{"formula": "Hg2CrO3(TeO3)", "sg": "Imm2, orthorhombic", "xc": "ML-DFT-r2SCAN", "effective mass of holes [m_0]": 4.0}
{"formula": "K2Bi2Ta3O10", "sg": "P2/m, monoclinic", "xc": "ML-r²SCAN, from the Fermi surface", "average Drude plasma frequency [eV]": 2.88}
{"formula": "InTe", "sg": "R3m", "case": "Bi on Te's site, in the growth that favours it most", "xc": "ML-r²SCAN+rVV10 with HSE06 band edges", "remark": "further charges may be stable", "ΔHf (EF = E_VBM + Eg/2) [eV]": 0.36}
{"formula": "ZrSn2Se6", "sg": "R-3m, rhombohedral", "xc": "ML-r²SCAN+rVV10", "shear modulus [GPa]": 18.8}
{"formula": "cubic ScSb(100) on cubic SrTiO3(100)", "xc": "ML-r²SCAN+rVV10 with HSE06 band edges", "remark": "this method failed a lab check", "Schottky barrier Φn [eV]": 0.15}
{"formula": "KLi3Br4", "sg": "I-42m, tetragonal", "xc": "ML-r²SCAN+rVV10", "effective mass of holes [m_0]": 2.38}
{"formula": "(001)-oriented orthorhombic perovskite strontium hafnate surface", "sg": "Pnma, orthorhombic", "xc": "ML-DFT-r2SCAN", "adsorption energy E_ads of S at the r2SCAN level [eV]": -0.06}
{"formula": "Mn(PO4)F", "sg": "P-1, triclinic", "xc": "ML-r²SCAN+U", "shear modulus [GPa]": 60}